Estimates, from a fitted model

For each compound: ML-estimated work function [eV]; ML-estimated enthalpy of formation ΔH_f [eV/atom]
B4C5Mg2Zr | 3.71, -0.36
Li6MnSe4 | 4.14, -1.30
TbTeI | 4.69, -1.60
Ho2Se | 3.20, -1.35
YAu2 | 3.74, -0.81
CrC2 | 4.45, 0.20
Yb0.85Ce0.15 | 2.65, -0.04
InH5CI3N2 | 4.84, -0.35
KFe1.96Os0.04As2 | 1.11, -0.37
cubic Ti0.95Ta0.05C0.961 (Fm-3m) | 4.33, -0.98
SrYbON | 2.70, -2.42
GeIn0.01Ga0.99Te | 4.69, -0.38
H6RuCNF3 | 5.21, -0.90
Y2CdO4 | 4.11, -3.18
KAs2Ru2 | 1.47, -0.45
MnAsTe3 | 4.82, -0.26
Sr14Ho3Au6 | 2.62, -0.46
Zn0.6Co0.4Si2 | 4.69, -0.18
Y4N2O3 | 3.24, -3.02
Sr3SeS2 | 3.71, -2.43
Tc0.9Cu0.1 | 4.82, -0.04
LuScO3 | 4.11, -3.91
V3O4 | 4.14, -2.52
Ti0.41Hf0.59 | 4.01, -0.04
Si0.99As0.01 | 4.86, -0.06
RbBrCl2 | 5.09, -1.22
orthorhombic NiPZr (Pnma) | 4.12, -1.21
Na2ZnCo2Sn2 | 2.98, -0.15
hexagonal WS3Sn (P63cm) | 4.81, -0.62
cubic Ca3SrS (Pm-3m) | 2.67, -0.95
La2C2.6379O0.2931 | 2.39, -0.66
ZrS1.35Se0.65 | 5.29, -1.69